Estimated by a model fitted to DFT

estimated r2SCAN+rVV10 run on Pnnm Zr2Se(010) on P63/mmc ZrNi3(10-11) finished: ideal work of separation (W_sep) = 4.1 J m-2
estimated r2SCAN+rVV10 run on P-3m1 Co2AlSi2(01-11) on C2/m NbTe2(20-1) finished: ideal work of separation (W_sep) = 0.83 J m-2
estimated r2SCAN+rVV10 run on P4/mmm TiAl(101) on P4/mmm TaRu(101) finished: ideal work of separation (W_sep) = 4.18 J m-2
estimated r2SCAN+rVV10 run on α-Ta(111) on rhombohedral Pt2Te3(0001) finished: ideal work of separation (W_sep) = 2.08 J m-2
estimated r2SCAN+rVV10 run on tetragonal CoPt(001) on tetragonal Pd4Se(001) finished: ideal work of separation (W_sep) = 3.8 J m-2
estimated r2SCAN+rVV10 run on Pnma TiB(101) on Fm-3m HgPo(100) finished: ideal work of separation (W_sep) = 3.02 J m-2
estimated r2SCAN+rVV10 run on face-centered cubic Ag(110) on B1 LiF(100) (remark: this method failed a lab check: work of separation) finished: ideal work of separation (W_sep) = 0.41 J m-2
estimated r2SCAN+rVV10 run on tetragonal MnPd(001) on fcc Cu(111) finished: ideal work of separation (W_sep) = 3.04 J m-2